Values estimated by a neural network for materials that may not exist (not simulated directly)

We ran ML-HSE06 on an aluminum dopant on an oxygen site in Li<sub>5</sub>HfTa<sub>6</sub>O<sub>12</sub>F<sub>3</sub> (space group No. 188) (remark: further charges may be stable) and found that its transition level above valence band (0/-1) is 1.0 eV.

When Bi<sub>3</sub>FeW<sub>2</sub>O<sub>12</sub> (space group No. 15) is calculated with ML-r2SCAN+U, the hole mass is 3 m_e.

When glassy S-As-Te (27 at.% As and 5 at.% Te, balance S) is calculated with an ML model of a learned potential, the density is 2.9 g/cm³.

When NaLiCaF4 (space group Imma) is calculated with ML-r2SCAN+rVV10, the hole mass is 6 m_e.

We ran ML-r2SCAN on the a-SiO<sub>2</sub>/a-HfO<sub>2</sub> interface with La–Ra oxide interlayer (cation ratio 75:25) (remark: a learned potential made the glass; this method failed a lab check; the HfO2 is largely crystalline) and found that its threshold shift is -0.81 V.

We ran ML-HSE06 with spin–orbit coupling on the In<sub>0.4375</sub>Ga<sub>0.5625</sub>P<sub>0.3125</sub>Sb<sub>0.6875</sub>/In<sub>0.875</sub>Ga<sub>0.125</sub>As<sub>0.6875</sub>Sb<sub>0.3125</sub> heterojunction, (001) orientation, at the in-plane lattice constant of GaAs<sub>0.1875</sub>Sb<sub>0.8125</sub> (remark: this method failed a lab check) and found that its hole barrier from the first layer into the second is 0.1 eV.

We ran ML-r2SCAN with HSE06 band edges on GaAs(110) covered by YPd<sub>3</sub> (remark: this method failed a lab check) and found that its electron barrier is 0.7 eV.

We ran ML-r2SCAN with HSE06 band edges on diamond(110) covered by LaZn (remark: this method failed a lab check) and found that its electron barrier is 4.3 eV.

We ran ML-r2SCAN+rVV10 with HSE06 band edges on P63/mmc Ta3AlC2(0001) on R-3m LaCuO2(11-20) (remark: this method failed a lab check) and found that its electron barrier is 1.1 eV.

We ran ML-r2SCAN on La<sub>2</sub>AsP (space group No. 123) and found that its energy of formation is -1.8 eV/atom.

When Lu<sub>2</sub>ZrO<sub>5</sub> (space group No. 63) is calculated with ML-r2SCAN+U, with HSE06's ε∞, the static permittivity is 12.

When a neutral Se vacancy in Li4AgAlAs2Se (space group Cccm) (Se-rich) is calculated with ML-HSE06, the defect formation energy is 4.5 eV.

We ran ML-r2SCAN on MgPdAl<sub>2</sub> (space group No. 63) and found that its predicted band gap is 0.0 eV.

We ran ML-PBE0 on Y7SnSi8O27N (space group P1) and found that its predicted band gap is 5.3 eV.

We ran an ML model of the study of a defect (r2SCAN, against HSE06's band edges) on a gold dopant on a copper site in Cu<sub>2</sub>Ga<sub>2</sub>TeS<sub>3</sub> (space group No. 5) (remark: further charges may be stable) and found that its defect's formation energy in mid-gap, under the growth that favours it is 0.5 eV.

We ran ML-r2SCAN+rVV10 on glassy indium zinc titanium oxide (Zn/(In+Zn+Ti) = 0.4, Ti/(In+Zn+Ti) = 0.17) (remark: a learned potential made the glass) and found that its formation energy is -2.0 eV/atom.

When a (0001)-oriented surface of LaSrPt (space group No. 166) is calculated with ML-r2SCAN+rVV10, the surface energy is 0.4 J/m2.

When a (10-10)-oriented surface of LaNbGe<sub>3</sub> (space group No. 194) is calculated with ML-r2SCAN, the work function is 3.9 eV.

We ran ML-r2SCAN+rVV10 on Cd<sub>2</sub>TeS (space group No. 5) and found that its mean linear thermal expansion at 300 K is 4 ppm/K.

When Be(0001) in contact with Ti-terminated CaTiO<sub>3</sub>(010) is calculated with ML-r2SCAN+rVV10 with HSE06 band edges, the electron barrier is 0.5 eV.

When Lu<sub>2</sub>Zn<sub>17</sub> (space group No. 109) is calculated with ML-r2SCAN, the energy of formation is -0.2 eV/atom.

When Y<sub>4</sub>ScPt<sub>3</sub> (space group No. 140) is calculated with ML-r2SCAN, the bulk modulus is 89 GPa.

We ran ML-HSE06 on a lithium dopant on a zinc site in MgZnTe<sub>2</sub> (space group No. 115) (remark: further charges may be stable) and found that its transition level above valence band (0/-1) is 0.2 eV.

We ran an ML model of the study of a defect (r2SCAN, against HSE06's band edges) on a hydrogen interstitial defect in Zn<sub>2</sub>GaO<sub>2</sub>N (space group No. 36) (remark: further charges may be stable) and found that its defect's formation energy in mid-gap, under the growth that favours it is 0.5 eV.